Surrogate-model predictions

ML-HSE06 run on theta-Al₂O₃, P_Al-Feᵢ (remark: shallow levels aren't counted) finished: ε(2+/+) − Ev = 3.87 eV
estimated HSE06 run on Si, Cr_Si-Re_Si (remark: shallow levels aren't counted) finished: ε(+/0) − Ev = 0.98 eV
ML-HSE06 run on InGaZnO₄ in P2/m, Al_Zn-B_In, alloy with ordered site occupancy (remark: shallow levels aren't counted) finished: ε(2+/+) − Ev = 0.06 eV
surrogate HSE06 run on 4H-SiC in P6₃mc, Bi_C-Nᵢ (remark: shallow levels aren't counted) finished: ε(0/2−) − Ev = 3.06 eV
ML-predicted HSE06 run on HfZrO4 in Pc, Al on Zr's site next to Mg on Zr's site, an ordered alloy (remark: shallow levels aren't counted) finished: ε(−/3−) − Ev = 1.74 eV
estimated HSE06 run on wurtzite AlN in P63mc, As on N's site next to Sr on Al's site (remark: shallow levels aren't counted) finished: ε(4+/3+) − Ev = 0.46 eV
estimated HSE06 run on h-BN in P6₃/mmc, Ga_B-P_N (remark: shallow levels aren't counted) finished: ε(+/0) − Ev = 1.17 eV
ML-HSE06 run on GaN, Cl_N-Gaᵢ (remark: shallow levels aren't counted) finished: ε(5+/3+) − Ev = 1.35 eV